Values estimated by a neural network for materials that may not exist.

ML-DFT (r2SCAN) predicts that hexagonal Ag1 Al1 C2 Re4 (space group #187) has a shear sound velocity of 2.94 km/s.
ML-DFT (r2SCAN) gives rhombohedral Co6 V7 (space group #166) a Fermi-level spin polarization magnitude of 1.2 %.
ML-r2SCAN + spin-orbit coupling gives monoclinic Bi1 La1 Mg2 O12 Pd3 (space group #12) a spin-splitting parameter α of the valence band of 0.0000 eV Å.
ML-r2SCAN+U gives InAsW2O10 (space group P-1) an estimated min. direct gap of 3.18 eV.
ML-r2SCAN+U gives triclinic Ba1 O7 V2 Zn1 (space group #2) a hole DOS effective mass of 8.1 m_0.
ML-DFT (r2SCAN) predicts that a (100) slab of olivine-type calcium thiosilicate has an occupied surface-state energy relative to the VBM of 0.86 eV.
ML-r2SCAN+U gives orthorhombic Ca7 Co3 La4 Mo5 O30 (space group #17) (at T = 300 K) a frequency below which phonons contribute 90% of κL of 174 cm-1.
ML-DFT (r2SCAN) gives cubic K9 Mg1 Np3 S19 Sc3 Zr6 (space group #215) a ΔEf with SOC of -1.75 eV atom⁻¹.
ML-DFT (r2SCAN) gives Ca3Y3Ga10 (space group I4/mmm) a maximum plasma energy ħω_p of 3.33 eV.
ML-DFT (r2SCAN) gives monoclinic Ge3 Si1 Sr3 (space group #12) an electrical resistivity times electron MFP of 46.7 ×10⁻¹⁶ Ω m².
ML-r2SCAN, against HSE06's band edges gives the H interstitial in rhombohedral Cs1 Pd2 Te3 (space group #166) a min(ET − EV, EC − ET) for the deepest defect level of 0.287 eV.
ML-r2SCAN shifted to the HSE06 gap predicts that monoclinic potassium alanate (space group #14) has a direct absorption edge (α = 10 μm⁻¹) of 6.49 eV.
ML-r2SCAN+rVV10 gives HgPd3O7 (space group R-3) a cohesion energy of 3.59 eV atom⁻¹.
ML-r2SCAN+rVV10 and r2SCAN predicts that tetragonal O2 P1 Sn1 (space group #135) has a binding energy of the hole polaron of 76 meV.
ML-r2SCAN + spin-orbit coupling gives tetragonal As1 F13 H4 Zn2 (space group #95) a conduction-electron spin splitting of 0.0 meV.
ML-DFT (r2SCAN) predicts that rhombohedral Au6 Bi1 Zn1 (space group #166) has a ν of 0.440.